Approximate values from a learned model for materials that may not exist (not simulated directly).

compound  space group  case  functional  defect formation energy [eV]
C34H18O20Ra5  P-1  neutral H vacancy, H-rich  ML-r2SCAN+rVV10  2.04
BeS  R-3m  neutral S vacancy, S-rich  ML-r2SCAN+rVV10  4.79